# Learned estimates of DFT results for materials that may not exist

Q: What does ML-DFT-r2SCAN give for LaAs5 (Immm)?
A: The estimated energy band gap is 0.00 eV.

Q: What does ML-r2SCAN+rVV10 give for MgMn3S8 (R-3m)?
A: The estimated energy band gap is 0.00 eV.

Task: estimate the ML-DFT-r2SCAN result for Ca2ZnSnF8 (P2/m).
Answer: estimated energy band gap 3.77 eV

Q: What does ML-r2SCAN+rVV10 give for SrZnPSe3 (P2)?
A: The estimated energy band gap is 1.73 eV.

Q: What does ML-DFT-r2SCAN give for Tl4NpO5 (I4/m)?
A: The estimated energy band gap is 1.36 eV.

Q: What does ML-DFT-r2SCAN give for Nd5Gd3Tm5Tl3 (R-3m) (remark: 4f levels left out)?
A: The estimated energy band gap is 0.00 eV.

Task: estimate the ML-DFT-r2SCAN result for CaMnTe2 (P4/nmm).
Answer: estimated energy band gap 1.36 eV

Task: estimate the ML-r2SCAN+rVV10 result for MgAl2I8 (C2/m).
Answer: estimated energy band gap 3.24 eV

Q: What does ML-DFT-r2SCAN give for AlO(OH) (Pnma)?
A: The estimated energy band gap is 6.85 eV.

Task: estimate the ML-DFT-r2SCAN result for K2Ba4Cu3S2F24 (P1).
Answer: estimated energy band gap 1.32 eV

Q: What does ML-DFT-r2SCAN give for Na3Ag3As4F30 (C2/c)?
A: The estimated energy band gap is 1.24 eV.

Task: estimate the ML-DFT-r2SCAN result for CaMnNbN3 (Cc).
Answer: estimated energy band gap 1.52 eV

Task: estimate the ML-DFT-r2SCAN result for LiAg3S2 (P21/c).
Answer: estimated energy band gap 0.75 eV

Q: What does ML-DFT-r2SCAN give for BaMgPt2In (I-4m2)?
A: The estimated energy band gap is 0.00 eV.

Q: What does ML-vdW-DF3-opt2 give for HfZrSe10 (Cmcm)?
A: The estimated energy band gap is 0.00 eV.

Q: What does ML-r2SCAN+rVV10 give for Cs2LaCeSe4 (P2/m)?
A: The estimated energy band gap is 0.90 eV.

Q: What does ML-DFT-r2SCAN give for Cr5Rh6Ga (P1)?
A: The estimated energy band gap is 0.00 eV.

Q: What does ML-r2SCAN+rVV10 give for FeAlO2(OH)2 (Pmn21)?
A: The estimated energy band gap is 1.79 eV.

Q: What does ML-DFT-r2SCAN give for Ca2Pt4Ta5 (Fmmm)?
A: The estimated energy band gap is 0.00 eV.

Task: estimate the ML-r2SCAN+rVV10 result for K2Ag3I8 (P4/mmm).
Answer: estimated energy band gap 0.00 eV

Q: What does ML-r2SCAN+U give for Ac2ScMoO6 (P21/c)?
A: The estimated energy band gap is 3.04 eV.

Task: estimate the ML-DFT-r2SCAN result for CaZnSbF (P4/nmm).
Answer: estimated energy band gap 0.47 eV

Q: What does ML-DFT-PBEsol give for PbCuF4 (I4/mcm)?
A: The estimated energy band gap is 1.10 eV.

Task: estimate the ML-DFT-r2SCAN result for K3Pb4F12 (Im-3).
Answer: estimated energy band gap 0.00 eV